Surrogate-model predictions

crystal & functional & remark & work of separation [J m⁻²] \\
\hline
Pd(110) grown on YSF(0001) & estimated r2SCAN+rVV10 & this method failed a lab check: work of separation & 0.7 \\
Fe(110) deposited on In$_{2}$O$_{3}$(01−12) (corundum type) & estimated r2SCAN+rVV10 & this method failed a lab check: a work of adhesion's change between two substrates & 2.5 \\